Properties predicted by machine learning for real and hypothetical materials (not simulated directly)

[ML-r2SCAN] Ba2P2TeO9 (P-1), (011) surface: γ_surf = 0.45 J/m^2
[ML-r2SCAN] Sr3RhGa3 (C2/m), (20-1) surface: γ_surf = 0.47 J/m^2